Output of a DFT surrogate (not calculations):

We ran an ML model of a calculation of effective masses (r²SCAN on HSE06's structure, without spin-orbit coupling) on ZrPdO4 in I41/a, tetragonal and found that its average effective mass of holes is 3.3 m_0.
We ran ML-r2SCAN meta-GGA on Rb2Np(NO3)5·4H2O in Cc, monoclinic and found that its hole mass is 48 m_0.
When CsMgPuSe3 in Ibca, orthorhombic is calculated with ML-r²SCAN+rVV10, the hole mass is 3.8 m_0.
When SrCr2GaCuS6 in C2/m, monoclinic is calculated with ML-r2SCAN meta-GGA, the hole mass is 1.84 m_0.
We ran ML-r²SCAN+rVV10 on GaHgTeIBr2 in Cm, monoclinic and found that its hole mass is 1.06 m_0.
When Sr4PS2Cl in I4/mmm, tetragonal is calculated with ML-r²SCAN+rVV10, the hole mass is 0.67 m_0.
We ran ML-r²SCAN+rVV10 on MgAl2F8 in C2/c and found that its hole mass is 11.6 m_0.
When C8H20Br2CuO6 in P-1, triclinic is calculated with ML-r²SCAN+rVV10, the hole mass is 13.6 m_0.
When SrCu2(PO4)2 in R-3, rhombohedral is calculated with ML-r²SCAN+U, the hole mass is 7.2 m_0.
When Cs2ZrBr6 in Fm-3m is calculated with ML-r²SCAN+rVV10, the hole mass is 1.72 m_0.
When Rb3Sc2Bi2Se2Cl16 in P21/m is calculated with ML-r²SCAN+rVV10, the hole mass is 9.3 m_0.
When Ni2DySbO6 in R3, rhombohedral is calculated with ML-r²SCAN+U, the hole mass is 8.0 m_0.
When Na2LiCuF6 in Fm-3m, cubic is calculated with ML-r2SCAN meta-GGA, the hole mass is 5.0 m_0.
We ran ML-r²SCAN+U on Ca3Hf3Cr7As3O27 in P2, monoclinic and found that its hole mass is 14.2 m_0.
When ZrPaTlCdF12 in P1, triclinic is calculated with ML-r2SCAN meta-GGA, the hole mass is 5.3 m_0.
When YSiO3F in P-62c is calculated with ML-r2SCAN meta-GGA, the hole mass is 3.8 m_0.